Estimated by a model fitted to DFT

compound	method	remark	work of separation [J/m²]
Nb (110)/PdSe2 (001)	ML-predicted r2SCAN+rVV10	this method failed a lab check: work of separation	2.85
CuBr (110)/PrOI (001)	ML-predicted r2SCAN+rVV10	-	0.19
Ta2Se3 (10-1)/Ag3AsS4 (110)	ML-predicted r2SCAN+rVV10	this method failed a lab check: work of separation	0.47
B-terminated ReB2 (0001) with a Zn (0001) overlayer	ML-predicted r2SCAN+rVV10	this method has passed no lab check, and failed one on pairs that react	1.21
Fm-3m Pt(111) on P4/mmm CoPt(100)	ML-predicted r2SCAN+rVV10	-	4.18
SrGa4 (112)/Zr5Te6 (10-11)	ML-predicted r2SCAN+rVV10	-	0.76
SrY2O4 (001)/tetragonal GeO2 (110)	ML-predicted r2SCAN+rVV10	-	1.18
SiC2N4 (111)/CdAs2 (100)	ML-predicted r2SCAN+rVV10	-	0.99
Fe3O4 (100)/TiS2 (0001)	ML-predicted r2SCAN+rVV10	this method failed a lab check: work of separation	1.13
R3m MoS2(0001) on R-3m Sr2NI(0001)	ML-predicted r2SCAN+rVV10	-	0.16
P6222 TaGe2(10-10) on Pnma SrGd2O4(001)	ML-predicted r2SCAN+rVV10	this method failed a lab check: work of separation	1.78
Ni3Sn4 (20-1)/Pb (111)	ML-predicted r2SCAN+rVV10	-	1.61
Cmcm TiSi2(010) on R-3m BaSiF6(10-10)	ML-predicted r2SCAN+rVV10	this method failed a lab check: work of separation	0.54
FeCo (110)/CaGa2As2 (11-20)	ML-predicted r2SCAN+rVV10	this method failed a lab check: work of separation	2.39
ZnAl2O4 (111)/LaFeO3 (110)	ML-predicted r2SCAN+rVV10	-	2.79
W5Si3 (101) with a CoAl (110) overlayer	ML-predicted r2SCAN+rVV10	this method has passed no lab check, and failed one on pairs that react	3.99
MoP (10-10)/ZnSiN2 (100)	ML-predicted r2SCAN+rVV10	this method failed a lab check: work of separation	1.81
ScGe (001)/TaIrTe4 (001)	ML-predicted r2SCAN+rVV10	-	0.74
Al (110)/trigonal La2O3 (0001)	ML-predicted r2SCAN+rVV10	this method failed a lab check: work of separation	1.06
Mg (10-10)/V3S (101)	ML-predicted r2SCAN+rVV10	-	2.07
Pt (111)/Pt2Ge (11-21)	ML-predicted r2SCAN+rVV10	-	3.5
ZrSi2 (010)/LuMg (110)	ML-predicted r2SCAN+rVV10	-	3.3
Li (110)/Mo3B2 (100)	ML-predicted r2SCAN+rVV10	-	2.59
NaInSe2 (11-20)/Au2O3 (110)	ML-predicted r2SCAN+rVV10	-	2.11
RuO2 (100)/TlBr (110)	ML-predicted r2SCAN+rVV10	this method failed a lab check: work of separation	0.59
PdGa (100)/HfW2 (100)	ML-predicted r2SCAN+rVV10	-	3.69
W2B (101) with a Pt3Sn (111) overlayer	ML-predicted r2SCAN+rVV10	this method has passed no lab check, and failed one on pairs that react	4.18
C2/m NbSb2(20-1) on P63/mmc Hf(0001)	ML-predicted r2SCAN+rVV10	-	2.99
MoC (11-20)/RbLuO2 (0001)	ML-predicted r2SCAN+rVV10	this method failed a lab check: work of separation	0.46
NdPt2 (111)/Pd5B2 (100)	ML-predicted r2SCAN+rVV10	-	3.32
MgS (100)/B (10-11)	ML-predicted r2SCAN+rVV10	-	1.37
RuAl2 (101)/CaCO3 (10-14)	ML-predicted r2SCAN+rVV10	-	0.85